Estimated by a model fitted to DFT

α-quartz SiO2 (P3221), nearest-neighbor pair of zinc on the silicon site and zinc in place of one silicon atom by ML-predicted HSE06 -> binding energy when E_F lies at the conduction band's bottom -2.57 eV
wurtzite GaN, single Ti atom replacing Ga in the first coordination shell of substitutional Sn on the Ga site by ML-HSE06 -> stabilization energy of the pair in Sn_Ga(+1) + Ti_Ga(+1) → Sn_Ga–Ti_Ga(+2) -0.42 eV